## orthorhombic PZT 20/80 (space group Cmm2), In-on-Pb substitution (InPb)
ML-DFT-HSE06 results
remark: further charges may be stable
transition level ε(0/1+) measured from the VBM: 1.90 eV

## tetragonal copper zinc gallium sulfide CuZn2GaS4 (space group I-42m), Co-on-Zn substitution (CoZn)
ML-DD-RSH-CAM results
remark: further charges may be stable
transition level ε(0/1+) measured from the VBM: 0.63 eV

## orthorhombic barium silver scandium sulfide BaAgScS3 (space group Cmcm), S-site vacancy (VS)
ML-DFT-HSE06 results
remark: further charges may be stable
transition level ε(0/1+) measured from the VBM: 1.11 eV

## monoclinic mercury magnesium selenide HgMg2Se3 (space group Cc), H interstitial (H_i)
ML-r²SCAN+rVV10 with HSE06 band edges results
remark: further charges may be stable
transition level ε(0/1+) measured from the VBM: 1.91 eV

## TeSe5 (space group C2), P on Se's site
ML-DFT-HSE06 results
remark: further charges may be stable
transition level ε(0/1+) measured from the VBM: 0.20 eV

## monoclinic MoErO4Cl (space group C2/m), Zr-on-Er substitution (ZrEr)
ML-DFT-HSE06 results
remark: further charges may be stable; 4f levels left out
transition level ε(0/1+) measured from the VBM: 2.67 eV

## tetragonal Zn2GeSiP4 (space group I-4), Sb-on-Ge substitution (SbGe)
ML-r²SCAN with HSE06 band edges results
remark: further charges may be stable
transition level ε(0/1+) measured from the VBM: 1.56 eV

## CaAg2(CO3)2 (space group R-3), interstitial H
ML-DFT-HSE06 results
remark: further charges may be stable
transition level ε(0/1+) measured from the VBM: 2.45 eV

## triclinic gallium iron cobalt fluoride GaFeCo2F12 (space group P1), O-on-F substitution (OF)
ML-DFT-HSE06 results
remark: further charges may be stable
transition level ε(0/1+) measured from the VBM: 1.17 eV

## CaV2O6 (space group C2/m), Ni on V's site
ML-r²SCAN with HSE06 band edges results
remark: further charges may be stable
transition level ε(0/1+) measured from the VBM: 1.55 eV

## triclinic Ga27As26N (space group P1), Si-on-Ga substitution (SiGa)
ML-DFT-HSE06 results
remark: further charges may be stable
transition level ε(0/1+) measured from the VBM: 1.08 eV

## monoclinic arsenic selenide (space group C2/m), O-on-As substitution (OAs)
ML-r²SCAN+rVV10 with HSE06 band edges results
remark: further charges may be stable
transition level ε(0/1+) measured from the VBM: 0.26 eV

## monoclinic Zn2Mg2Se3O10 (space group C2/c), O-site vacancy (VO)
ML-r²SCAN with HSE06 band edges results
remark: further charges may be stable
transition level ε(0/1+) measured from the VBM: 2.17 eV

## InSb (space group F-43m), interstitial In
ML-DFT-HSE06 results
remark: further charges may be stable
transition level ε(0/1+) measured from the VBM: 0.35 eV

## monoclinic silver copper indium sulfide AgCuIn2S4 (space group Pc), Ag-on-In antisite defect (AgIn)
ML-r²SCAN with HSE06 band edges results
remark: further charges may be stable
transition level ε(0/1+) measured from the VBM: 0.14 eV

## tetragonal silver cadmium indium selenide AgCd2InSe4 (space group I-42m), Sn-on-In substitution (SnIn)
ML-DFT-HSE06 results
remark: further charges may be stable
transition level ε(0/1+) measured from the VBM: 1.21 eV

## monoclinic scandium aluminum nitride ScAl7N8 (space group Cm), Al-site vacancy (VAl)
ML-r²SCAN with HSE06 band edges results
remark: further charges may be stable
transition level ε(0/1+) measured from the VBM: 1.37 eV

## monoclinic arsenic(III) sulfide (space group P2_1/c), N-on-S substitution (NS)
ML-DD-RSH-CAM results
remark: further charges may be stable
transition level ε(0/1+) measured from the VBM: 0.67 eV

## tetragonal gallium aluminum phosphide GaAlP2 (space group P-4m2), C-on-Ga substitution (CGa)
ML-r²SCAN with HSE06 band edges results
remark: further charges may be stable
transition level ε(0/1+) measured from the VBM: 1.47 eV

## tetragonal cesium lead germanide Cs2PbGe (space group I4_1/a), S-on-Cs substitution (SCs)
ML-DFT-HSE06 results
remark: further charges may be stable
transition level ε(0/1+) measured from the VBM: 0.40 eV

## monoclinic AuAsO4 (space group C2/c), Cl-on-O substitution (ClO)
ML-DFT-HSE06 results
remark: further charges may be stable
transition level ε(0/1+) measured from the VBM: 2.15 eV

## Zn2SnSiAs4 (space group I-4), As vacancy
ML-DFT-HSE06 results
remark: further charges may be stable
transition level ε(0/1+) measured from the VBM: 0.56 eV

## monoclinic Ga3Cu3Te4Se2 (space group C2), Mg-on-Cu substitution (MgCu)
ML-DFT-HSE06 results
remark: further charges may be stable
transition level ε(0/1+) measured from the VBM: 1.29 eV

## rhombohedral boron monosulfide (space group R-3m), H interstitial (H_i)
ML-r²SCAN+rVV10 with HSE06 band edges results
remark: further charges may be stable
transition level ε(0/1+) measured from the VBM: 1.47 eV